Surrogate-model predictions

With ML-predicted HSE06, we obtain for a pair made of Be at an interstitial site and Na at an interstitial site in β-CSi an E_bind for Be_i (q = 0) + Na_i (q = +1) ⇌ (Be_i–Na_i) (q = +1) (isolated defects minus complex) of 0.39 eV. Calculations on Hf hopping between interstitial positions in fluorite-type CaF2 (q=+4) with estimated r²SCAN yield a migration barrier of 3.02 eV. Calculations on a pair made of an As atom occupying an Y lattice site and a Zr atom occupying an Y lattice site in cubic O3Y2 (space group #206) with estimated HSE06 yield an E_bind for As_Y (q = 0) + Zr_Y (q = +1) ⇌ (As_Y–Zr_Y) (q = +1) (isolated defects minus complex) of 0.32 eV. With ML-predicted HSE06, we obtain for a pair made of a S atom occupying a N lattice site and Cu at an interstitial site in GaN (remark: shallow levels aren't counted) an E(2+/0) - E_VBM of 2.57 eV. With ML-predicted HSE06, we obtain for a pair made of a Cu atom occupying an Al lattice site and vanadium at an interstitial site in sapphire (Al2O3) (remark: shallow levels aren't counted) an E_CBM - E(0/−) of 2.94 eV. With ML-HSE06, we obtain for a pair made of a P atom occupying a Ge lattice site and N at an interstitial site in zinc-blende Si0.5Ge0.5 (an ordered alloy) an E_bind for P_Ge (q = +1) + N_i (q = -1) ⇌ (P_Ge–N_i) (q = 0) (isolated defects minus complex) of 0.89 eV. With ML-estimated HSE06, we obtain for a pair made of a Mo atom occupying a Ga lattice site and Li at an interstitial site in β-Ga2O3 (space group #12) an E_bind for Mo_Ga (q = +2) + Li_i (q = +1) ⇌ (Mo_Ga–Li_i) (q = +3) (isolated defects minus complex) of -0.71 eV. Calculations on a pair made of a Nb atom occupying a Hf lattice site and a Ta atom occupying a Hf lattice site in monoclinic HfO2 with estimated HSE06 yield an E_bind for neutral defects (isolated defects minus complex) of 0.37 eV. With ML-estimated HSE06, we obtain for a pair made of a Ba atom occupying an In lattice site and a Ga atom occupying an In lattice site in bixbyite In2O3 (space group #206) an E_bind for Ba_In (q = +1) + Ga_In (q = 0) ⇌ (Ba_In–Ga_In) (q = +1) (isolated defects minus complex) of 0.72 eV. With ML-HSE06, we obtain for Ag on C's site next to a vacancy of C in C (space group Fd-3m) an E_bind for Ag_C (q = -1) + V_C (q = 0) ⇌ (Ag_C–V_C) (q = -1) (isolated defects minus complex) of 9.58 eV. With ML-predicted HSE06, we obtain for a pair made of Co at an interstitial site and H at an interstitial site in zinc-blende BN an E_bind for neutral defects (isolated defects minus complex) of 2.92 eV. Calculations on a pair made of a Li atom occupying a Ga lattice site and Mn at an interstitial site in GaInO4Zn (space group #10) (an ordered alloy) with ML-predicted HSE06 yield an E_bind for neutral defects (isolated defects minus complex) of 5.64 eV. Calculations on Pd hopping between interstitial positions in rutile O2Ti (q=+3) with ML-r²SCAN yield a migration barrier of 1.01 eV. Calculations on the Se–vacancy pair moving on the N sublattice in NTi with ML-predicted r²SCAN yield a migration barrier of 3.73 eV. With ML-predicted HSE06, we obtain for a pair made of Cr at an interstitial site and Li at an interstitial site in Ge an E_bind for neutral defects (isolated defects minus complex) of 0.41 eV. With estimated HSE06, we obtain for B on Zr's site next to Ga on Zr's site in monoclinic ZrO2 (space group P21/c) (remark: shallow levels aren't counted) an E(+/0) - E_VBM of 0.7 eV. With surrogate HSE06, we obtain for Hf on Ga's site next to Mg on In's site in CuAu-I ordered InGaAs2 (space group P-4m2) (an ordered alloy) an E_bind for E_F at the CBM (isolated defects minus complex) of 0.27 eV. With ML-HSE06, we obtain for a pair made of a vacancy on the Ge sublattice and Mn at an interstitial site in alpha-quartz GeO2 (remark: shallow levels aren't counted) an E(−/2−) - E_VBM of 4.36 eV. Calculations on a pair made of a B atom occupying a Sc lattice site and a Ca atom occupying a Sc lattice site in cubic O3Sc2 (space group #206) with ML-HSE06 yield an E_bind for B_Sc (q = +1) + Ca_Sc (q = 0) ⇌ (B_Sc–Ca_Sc) (q = +1) (isolated defects minus complex) of 1.07 eV. Calculations on B on Hf's site next to interstitial K in HfZrO4 (space group Pc) (an ordered alloy) with ML-predicted HSE06 yield an E_bind for B_Hf (q = -1) + K_i (q = +1) ⇌ (B_Hf–K_i) (q = 0) (isolated defects minus complex) of 1.27 eV. With surrogate HSE06, we obtain for a pair made of a Sn atom occupying a Si lattice site and H at an interstitial site in beta-N4Si3 an E_bind for neutral defects (isolated defects minus complex) of 0.37 eV. With surrogate HSE06, we obtain for F on As's site next to Si on Al's site in zinc-blende AlAs (space group F-43m) an E_bind for neutral defects (isolated defects minus complex) of 1.24 eV. With ML-estimated HSE06, we obtain for a pair made of Fe at an interstitial site and O at an interstitial site in Si an E_bind for Fe_i (q = +1) + O_i (q = 0) ⇌ (Fe_i–O_i) (q = +1) (isolated defects minus complex) of 0.44 eV. Calculations on a pair made of a Zr atom occupying a La lattice site and Co at an interstitial site in hexagonal La2O3 (space group #164) with surrogate HSE06 yield an E_bind for Zr_La (q = +1) + Co_i (q = +2) ⇌ (Zr_La–Co_i) (q = +3) (isolated defects minus complex) of 0.19 eV. With estimated HSE06, we obtain for a pair made of a Sn atom occupying a Mg lattice site and a Zn atom occupying a Mg lattice site in MgO (remark: shallow levels aren't counted) an E(3+/2+) - E_VBM of 0.08 eV. With ML-predicted HSE06, we obtain for a pair made of a Cl atom occupying an O lattice site and N at an interstitial site in OZn an E_bind for Cl_O (q = +1) + N_i (q = +1) ⇌ (Cl_O–N_i) (q = +2) (isolated defects minus complex) of -1.02 eV. Calculations on a pair made of an As antisite on the Ga site and a Hf atom occupying a Ga lattice site in AsGa with ML-HSE06 yield an E_bind for neutral defects (isolated defects minus complex) of 0.23 eV. Calculations on a pair made of a C atom occupying an O lattice site and a S atom occupying an O lattice site in rutile O2Sn with surrogate HSE06 yield an E_bind for C_O (q = +4) + S_O (q = +2) ⇌ (C_O–S_O) (q = +6) (isolated defects minus complex) of 0.38 eV. Calculations on Re hopping between interstitial positions in InP (q=+1) with ML-estimated r²SCAN yield a migration barrier of 1.2 eV. Calculations on Al on Si's site next to Cl on O's site in Si2N2O (space group Cmc21) with estimated HSE06 (remark: shallow levels aren't counted) yield an E(+/0) - E_VBM of 0.15 eV.